Learned estimates of DFT results for known or invented materials:

ML-r2SCAN+rVV10 predicts that Sc4MgTe7 in P-3m1 has a vibrational free energy F_vib at T = 50 K of 24.1 meV per atom.
ML-DFT (r2SCAN) gives GaZrO3 in P-31m a vibrational free energy F_vib at T = 50 K of 64.6 meV per atom.
ML-DFT (r2SCAN) gives Cu2ZnSiO2Se2 in C2 a vibrational free energy F_vib at T = 50 K of 48.5 meV per atom.
ML-r2SCAN+U gives NpZrO3 in P-1 a vibrational free energy F_vib at T = 50 K of 55.5 meV per atom.
ML-DFT (r2SCAN) predicts that Bi2O2(SO4) in Ccce has a vibrational free energy F_vib at T = 50 K of 71.7 meV per atom.
ML-DFT (r2SCAN) predicts that AgSCN in C2/c has a vibrational free energy F_vib at T = 50 K of 73.1 meV per atom.
ML-r2SCAN+rVV10 gives Sr3Si2S5(SH)4 in P31m a vibrational free energy F_vib at T = 50 K of 81.6 meV per atom.
ML-DFT (r2SCAN) predicts that Ra2OF2 in P-6c2 has a vibrational free energy F_vib at T = 50 K of 29.3 meV per atom.
ML-r2SCAN+rVV10 gives Ra5O4S in C2 a vibrational free energy F_vib at T = 50 K of 26.5 meV per atom.
ML-r2SCAN+rVV10 gives SrLaYTe4 in Pnma a vibrational free energy F_vib at T = 50 K of 17.3 meV per atom.
ML-DFT (r2SCAN) predicts that SrBa3Si2 in C2 has a vibrational free energy F_vib at T = 50 K of 18.1 meV per atom.
ML-DFT (r2SCAN) gives BiMgS2I in C2/m a vibrational free energy F_vib at T = 50 K of 28.8 meV per atom.
ML-DFT (r2SCAN) gives K3Sb in P63/mmc a vibrational free energy F_vib at T = 50 K of 14.0 meV per atom.
ML-DFT (r2SCAN) gives Sr2Sb2O7 in P2_1/m a vibrational free energy F_vib at T = 50 K of 63.8 meV per atom.
ML-DFT (r2SCAN) predicts that Li5ZrAlF12 in P4_2/mnm has a vibrational free energy F_vib at T = 50 K of 60.9 meV per atom.
ML-r2SCAN+U predicts that sillenite-type Bi12VO20 has a vibrational free energy F_vib at T = 50 K of 48.6 meV per atom.
ML-DFT (r2SCAN) gives Mg3V2Hg3O8 in P-1 a vibrational free energy F_vib at T = 50 K of 61.3 meV per atom.
ML-r2SCAN+U predicts that RbCoP2O7 in P2_1/c has a vibrational free energy F_vib at T = 50 K of 87.2 meV per atom.
ML-r2SCAN+rVV10 gives HoAgSe2 in P-421m a vibrational free energy F_vib at T = 50 K of 19.8 meV per atom.
ML-DFT (r2SCAN) gives Fe2S3 in Ia-3 a vibrational free energy F_vib at T = 50 K of 41.2 meV per atom.
ML-r2SCAN+rVV10 gives RaV2O2F8 in P-1 a vibrational free energy F_vib at T = 50 K of 60.7 meV per atom.
ML-DFT (r2SCAN) predicts that Co3Sc2S2 in R-3m has a vibrational free energy F_vib at T = 50 K of 41.1 meV per atom.
ML-r2SCAN+U gives NaCa2TlCr2F12 in P-1 a vibrational free energy F_vib at T = 50 K of 48.0 meV per atom.
ML-DFT (r2SCAN) predicts that Hf3Zr9Zn4 in P-3m1 has a vibrational free energy F_vib at T = 50 K of 23.8 meV per atom.